# Estimates from a network trained on simulations for materials that may not exist

ML ZrS₂ contacted by Mg(0001) was studied in ML-r2SCAN+rVV10, where its rigid work of separation equals 1.10 J/m2. ML α-In₂Se₃ (tetrahedral In down) contacted by NbSe₂ was studied in ML-r2SCAN+rVV10, where its rigid work of separation equals 0.24 J/m2. Within ML-r2SCAN+rVV10, monolayer WS2 on NiAl(110) is found to have a rigid work of separation of 0.58 J/m2. ML PbI₂ contacted by Pb(111) was studied in ML-r2SCAN+rVV10, where its rigid work of separation equals 0.25 J/m2. Within ML-r2SCAN+rVV10, ML SnSe₂ contacted by ZrSiSe is found to have a rigid work of separation of 0.25 J/m2. Within ML-r2SCAN+rVV10, ML GaTe contacted by Ag(111) is found to have a rigid work of separation of 0.62 J/m2. Within ML-r2SCAN+rVV10, ML SnS contacted by NbN(100) is found to have a rigid work of separation of 1.60 J/m2. ML α-In₂Se₃ (tetrahedral In down) contacted by Cd(0001) was studied in ML-r2SCAN+rVV10, where its rigid work of separation equals 0.36 J/m2. Within ML-r2SCAN+rVV10, monolayer α-In2Se3 (octahedral In down) on Fe(100) is found to have a rigid work of separation of 4.35 J/m2. Within ML-r2SCAN+rVV10, ML BiOBr contacted by Sn(100) is found to have a rigid work of separation of 0.28 J/m2. ML BiOI contacted by HfTe₂ was studied in ML-r2SCAN+rVV10, where its rigid work of separation equals 0.21 J/m2. Within ML-r2SCAN+rVV10, ML WSi₂N₄ contacted by Co(0001) is found to have a rigid work of separation of 0.47 J/m2. Within ML-r2SCAN+rVV10, ML phosphorene contacted by Ca₂N is found to have a rigid work of separation of 1.83 J/m2. ML SnO contacted by TaC(100) was studied in ML-r2SCAN+rVV10, where its rigid work of separation equals 0.74 J/m2. monolayer phosphorene on TiN(110) was studied in ML-r2SCAN+rVV10, where its rigid work of separation equals 2.02 J/m2. Within ML-r2SCAN+rVV10, monolayer MoSe2 on TiN(110) is found to have a rigid work of separation of 1.19 J/m2. Within ML-r2SCAN+rVV10, monolayer WSi2N4 on TaC(100) is found to have a rigid work of separation of 0.44 J/m2. ML α-In₂Se₃ (octahedral In down) contacted by Sn(101) was studied in ML-r2SCAN+rVV10, where its rigid work of separation equals 0.48 J/m2. Within ML-r2SCAN+rVV10, ML GaSe contacted by NiSi₂(111) is found to have a rigid work of separation of 0.32 J/m2. Within ML-r2SCAN+rVV10, ML InSe contacted by Mo(110) is found to have a rigid work of separation of 4.13 J/m2. Within ML-r2SCAN+rVV10, ML BiOCl contacted by graphite is found to have a rigid work of separation of 0.25 J/m2. Within ML-r2SCAN+rVV10, ML WS₂ contacted by IrTe₂ is found to have a rigid work of separation of 0.30 J/m2. ML InSe contacted by CoSi₂(111) was studied in ML-r2SCAN+rVV10, where its rigid work of separation equals 0.32 J/m2. Within ML-r2SCAN+rVV10, ML GeS contacted by HfSiS is found to have a rigid work of separation of 0.32 J/m2.